Output of a DFT surrogate (not first-principles results):

ML-r2SCAN+U predicts that Y2BeTiO6 in P21/c has an isochoric specific heat at 298 K of 0.549 J/(g K).